Estimated by a model fitted to DFT

With ML-estimated HSE06, we obtain for a nearest-neighbor pair of an extra, interstitial chlorine atom and a phosphorus atom occupying a zinc site in wurtzite ZnO a pair binding energy for a Fermi level at mid-gap of -0.94 eV. With ML-estimated HSE06, we obtain for the nearest-neighbour configuration of the Mn-on-Hf substitution and substitutional Ca on the Hf site in monoclinic HfO2 a binding energy (positive if they attract) (between neutral defects) of 0.83 eV. With estimated HSE06, we obtain for N at an interstitial site adjacent to the Lu_Si substitutional defect in 4H-SiC (space group P63mc) a binding energy (positive if they attract) (Lu_Si(-1) + N_i(-1) → Lu_Si–N_i(-2)) of 0.12 eV. With ML-HSE06, we obtain for As substituting for Ga adjacent to a single Ga interstitial in wurtzite GaN (space group P63mc) a binding energy (positive if they attract) (As_Ga(+2) + Ga_i(+1) → As_Ga–Ga_i(+3)) of 0.19 eV. With estimated HSE06, we obtain for the Cd_In substitutional defect immediately neighbouring the Na_In substitutional defect in zinc-blende InP (space group F-43m) an energy lowering upon pairing, Cd_In(-1) + Na_In(0) + h⁺ → Cd_In–Na_In(0) of 0.46 eV. Calculations on a complex of Zr occupying one Al site and K occupying one Al site at nearest-neighbour separation in corundum (Al2O3) with ML-estimated HSE06 yield a charge-conserving binding energy for K_Al(+1) + Zr_Al(+1) → K_Al–Zr_Al(+2) of 0.26 eV. With ML-estimated HSE06, we obtain for the Nb_B-Na_i pair in bulk hexagonal BN a charge-conserving binding energy for Nb_B(-1) + Na_i(0) → Nb_B–Na_i(-1) of 3.43 eV. Calculations on a nearest-neighbor pair of barium replacing a zirconium atom and aluminum substituting for zirconium in monoclinic ZrO2 (space group P21/c) with ML-HSE06 yield a binding energy (positive if they attract) (Al_Zr(-1) + Ba_Zr(0) → Al_Zr–Ba_Zr(-1)) of 1.89 eV. With ML-predicted HSE06, we obtain for beryllium in place of one lanthanum atom next to a Ge_La substitution in hexagonal La2O3 (space group P-3m1) a fixed-charge binding energy (q = +2) of 0.7 eV. Calculations on B on Zn's site next to interstitial Cu in zinc-blende ZnSe with surrogate HSE06 yield a binding energy for all-neutral constituents of 1.42 eV. With surrogate HSE06, we obtain for substitutional Pt on the Ge site and interstitial K side by side in diamond-cubic Ge (space group Fd-3m) a binding energy (Fermi level at the conduction band's bottom) of 0.74 eV. With ML-HSE06, we obtain for a complex of one Cl atom in an interstitial position and La occupying one Hf site at nearest-neighbour separation in hafnon (HfSiO4) a binding energy of the pair in charge state -2 of 0.25 eV.